Estimated by a model fitted to DFT

With ML-estimated DFT-HSE06, we obtain for a pair made of the Cl interstitial and the K interstitial in diamond cubic Si (#227) a binding energy of the complex (positive if bound) for neutral defects of 0.57 eV.

With estimated DFT-HSE06, we obtain for a pair made of Al substituting for Ga and Re substituting for Ga in CuAu-I ordered In₀.₅Ga₀.₅As (#115) (atomically ordered alloy) (remark: shallow levels aren't counted) a trap depth E_c − E_t (+1/0) of 0.2 eV.

Calculations on Nb on Ti's site next to S on O's site in anatase TiO2 (I41/amd) with ML-predicted DFT-HSE06 yield a binding energy of the complex (positive if bound) for Nb_Ti• + S_O••••••• ⇌ (Nb_Ti–S_O)•••••••• of -0.68 eV.

With ML-predicted DFT-HSE06, we obtain for a pair made of Nb substituting for Si and a missing N atom in beta-N₄Si₃ a binding energy of the complex (positive if bound) for n-type limit, E_F = E_c of 2.05 eV.